La2 Sb15 Te30 Y3 (No. 160) was studied in ML-r²SCAN and PBEsol+U, where its R (below Eg) equals 0.434.

SrLi2SnSeS3 (P1) was studied in ML-r²SCAN and r²SCAN+rVV10, where its R (below Eg) equals 0.138.